Machine-learning estimates, not calculations

crystal & method & work of separation per unit area [J m-2] \\
\hline
La$_4$Ti$_3$O$_{12}$ (01-12) deposited on magnesium antimonate (001) & ML-predicted r2SCAN+rVV10 & 1.82 \\